Estimated by a model fitted to DFT

Formula	Symmetry	Case	Theory	Remark	Result
monoclinic HfO2	P21/c	tantalum substituting for hafnium next to a lithium atom at an interstitial site	ML-HSE06	shallow levels aren't counted	E(+1/0) − E_VBM 4.78 eV
wurtzite AlN	P63mc	C on N's site next to interstitial N	ML-HSE06	-	pair binding energy at total charge 0 2.21 eV
β-Si3N4	-	Zn in place of one Si atom beside Sr in place of one Si atom	ML-HSE06	-	binding energy (positive if they attract) (between neutral defects) 1.49 eV
cubic BN	-	Ge on the B sublattice and the Zr_B substitutional defect on neighbouring sites	ML-predicted HSE06	-	E_B (neutral) 1.76 eV
crystalline InGaZnO4, with Ga and Zn ordered in rows	-	As substituting for O and a single Be atom replacing In on neighbouring sites	surrogate HSE06	-	charge-conserving binding energy for As_O(+5) + Be_In(-1) → As_O–Be_In(+4) 3.73 eV
fcc Ag	-	O_Ag + V_Ag complex	ML-predicted r2SCAN	-	kinetic barrier to long-range diffusion 0.68 eV
beta-Ga2O3	C2/m	one Mo atom in place of a host Ga atom paired with K on the Ga sublattice at nearest-neighbour distance	ML-HSE06	-	binding energy evaluated at the host's own trapped hole's level -0.22 eV
wurtzite GaN	-	complex of an Y_Ga substitution and a nitrogen vacancy	estimated HSE06	-	charge-conserving binding energy for Y_Ga(0) + v_N(0) → Y_Ga–v_N(0) 0.85 eV